Surrogate-model predictions

orthorhombic Pt₂Ge₃(100) on a tetragonal Mo₂N(100) substrate / ML-predicted r2SCAN+rVV10 / work per unit area to separate the interface into two free surfaces 2.97 J m-2
hexagonal Ru(0001) on a cubic AlAs(110) substrate / ML-predicted r2SCAN+rVV10 (remark: this method failed a lab check: work of separation) / work per unit area to separate the interface into two free surfaces 2.55 J m-2
cubic RbF(100) on a monoclinic La₂Si₂O₇(001) substrate / ML-predicted r2SCAN+rVV10 / work per unit area to separate the interface into two free surfaces 0.71 J m-2
tetragonal Ta₃B₂(100) on a rutile-type RuO₂(100) substrate / ML-predicted r2SCAN+rVV10 / work per unit area to separate the interface into two free surfaces 4.75 J m-2